1. silicon covered by La0.7Al0.3O1.5: ML-r2SCAN with hybrid band edges (remark: a learned potential made the glass; this method failed a lab check) conduction band step from the semiconductor to the insulator 1.98 eV
2. In0.25Al0.75As0.5P0.5/InxAl1−xP (x = 0.25) heterojunction, (001) orientation, at the in-plane lattice constant of GaAs: ML-HSE06 + spin-orbit coupling (remark: this method failed a lab check) conduction band step from the first layer to the second layer -0.18 eV
3. 1L-GaS/tantalum nitride (100) interface: ML-r2SCAN+rVV10 energy per unit area to separate the interface into unrelaxed slabs 2.09 J/m2
4. a-Si0.1As0.31Te0.22Se0.37: ML-r2SCAN+D3 (remark: a learned potential made the glass) predicted bandgap without tail states 1.49 eV
5. (010) SrCa3Ni surface (Pmn2_1, No. 31): ML-RPBE adsorption energy of COOH calculated with the RPBE functional -1.90 eV
6. Y8Pd7AgBi8 (F-43m, No. 216): ML-r2SCAN meta-GGA G 34.5 GPa
7. BaSr2Mg2 (Cmcm, No. 63): ML-r2SCAN meta-GGA G 9.2 GPa
8. amorphous As19Se81: ML-r2SCAN+rVV10 (remark: a learned potential made the glass) energy of formation 0.04 eV/atom
9. Na3AcLa2Se6 (R3m, No. 160), at 300 K: ML-r2SCAN+rVV10 κ_lat without phonon-isotope scattering 1.71 W m⁻¹ K⁻¹
10. Li2MgSnTe4 (I-4, No. 82): ML-r2SCAN meta-GGA r2SCAN electronic dielectric constant 5.99
11. Na4P4O12·4H2O (P2_1/c, No. 14), at 300 K: ML-r2SCAN meta-GGA κ_lat without phonon-isotope scattering 1.65 W m⁻¹ K⁻¹
12. Si0.28125Ge0.59375Sn0.125/In0.125Al0.25Ga0.625As heterojunction, (110) orientation, at the in-plane lattice constant of Ge: ML-HSE06 + spin-orbit coupling (remark: this method failed a lab check) conduction band step from the first layer to the second layer 0.19 eV
13. Si3As4 (P-43m, No. 215): ML-HSE06 hybrid DFT clamped-ion dielectric permittivity ε(∞) 12.6
14. 1L-SnO/zirconium ditelluride interface: ML-r2SCAN+rVV10 with HSE06 band edges (remark: this method failed a lab check) electron injection barrier 2.71 eV
15. (114) Hf3TiMn2Ge5Ir9 surface (I4/mmm, No. 139): ML-r2SCAN meta-GGA E_surf 1.77 J/m2
16. AlAt2 (C2/m, No. 12): ML-r2SCAN+U+rVV10 and HSE06 total (electronic + ionic) dielectric constant 7.4
17. SrHfxGe1−xO3 (x = 0.5)/potassium niobate heterojunction, (001) orientation, at the in-plane lattice constant of KTaO3: an ML model of a dielectric-dependent hybrid + spin-orbit coupling (remark: this method failed a lab check) valence band step from the second layer to the first layer -0.40 eV
18. Ir (Fm-3m), dilute Ge solute: ML-r2SCAN meta-GGA enthalpy of solution from the pure element 0.46 eV
19. indium phosphide covered by Al0.8Ti0.2O1.6: ML-r2SCAN with hybrid band edges (remark: a learned potential made the glass; this method failed a lab check) conduction band step from the semiconductor to the insulator 2.30 eV
20. O4V2Ge5 (Ibam): ML-r2SCAN meta-GGA ΔEf -1.17 eV/atom
21. Fe on AlN(000-1): ML-r2SCAN meta-GGA areal energy density of the interface 4.55 J/m2
22. (012) Ta3Nb8MoO8 surface (Pm, No. 6): ML-r2SCAN+rVV10 vacuum work function 3.91 eV
23. 1L-GeS/graphite interface: ML-r2SCAN+rVV10 with HSE06 band edges (remark: this method failed a lab check) electron injection barrier 1.55 eV
24. barium monoselenide (BaSe) (F-43m, No. 216), (110)-oriented surface: ML-r2SCAN meta-GGA ionization energy 4.51 eV